bismuth lanthanum oxide (BiLaO3) (No. 62), (120) slab
functional: ML-DFT-r2SCAN
ionization potential: 4.69 eV

Nd3Cu3Bi4 (I-43d), (110) surface
functional: ML-DFT-r2SCAN
remark: 4f levels left out
ionization potential: 4.29 eV

calcium zinc antimonide (CaZn2Sb2) (No. 164), (01-11) slab
functional: ML-r2SCAN+rVV10
ionization potential: 3.97 eV

Li2GeSe2S (Cmc21), (100) surface
functional: ML-DFT-r2SCAN
ionization potential: 5.95 eV

In3Se2S2Br (No. 148), (0001) slab
functional: ML-r2SCAN+rVV10
ionization potential: 6.86 eV

CaMg4ZnSb6P2 (C2/c), (010) surface
functional: ML-DFT-r2SCAN
ionization potential: 4.52 eV

sodium molybdenum oxide (Na2Mo2O7) (No. 74), (100) slab
functional: ML-DFT-r2SCAN
ionization potential: 6.79 eV

YAuGeTe3 (P21/m), (10-1) surface
functional: ML-r2SCAN+rVV10
ionization potential: 4.73 eV

Li2Ca(SO4)2 (No. 166), (0001) slab
functional: ML-DFT-r2SCAN
ionization potential: 5.99 eV

calcium palladium tungsten oxide (CaPdWO6) (No. 149), (0001) slab
functional: ML-DFT-r2SCAN
ionization potential: 5.39 eV

Hf3MoO9 (P-1), (011) surface
functional: ML-r2SCAN+rVV10
ionization potential: 7.50 eV

LuO(OH) (No. 36), (110) slab
functional: ML-r2SCAN+rVV10
ionization potential: 5.57 eV

Cs2AgGe3Sb (No. 198), (210) slab
functional: ML-DFT-r2SCAN
ionization potential: 3.15 eV

TeMoRuWO12 (No. 148), (0001) slab
functional: ML-r2SCAN+U+rVV10
ionization potential: 7.76 eV

copper scandium selenide (Cu3ScSe3) (No. 148), (0001) slab
functional: ML-DFT-r2SCAN
ionization potential: 5.13 eV

Ag3SbTe4 (No. 31), (010) slab
functional: ML-r2SCAN+rVV10
ionization potential: 5.03 eV